Ba(BrO3)2 in Cc by ML-r²SCAN → hole mass 9 m_e
K4Sb2Si8O23 in P2/c by ML-r²SCAN → hole mass 10 m_e
AgHg2InS4 in Pmn21 by ML-r2SCAN+rVV10 → hole mass 1.0 m_e
Sr5Sc4Se7S4 in Pnma by ML-r2SCAN+rVV10 → hole mass 0.8 m_e
NiTiSn(PO4)3 in R3c by ML-r2SCAN+U → hole mass 12 m_e
GeS2 in I-4 by ML-r2SCAN+rVV10 → hole mass 1.9 m_e
K2Rb2TiO4 in C2/m by ML-r²SCAN → hole mass 10 m_e
CuGaGeSiAs4 in I-4 by ML-r²SCAN → hole mass 0.3 m_e
LaPoI in Pmmn by ML-r2SCAN+rVV10 → hole mass 0.7 m_e
Na2ZnH4 in Pnma by ML-r²SCAN → hole mass 1.8 m_e
Li4O5F7 in P1 by ML-r2SCAN+U → hole mass 11 m_e
LiPu2Ag3Cl12 in I-4m2 by ML-r2SCAN+rVV10 → hole mass 4 m_e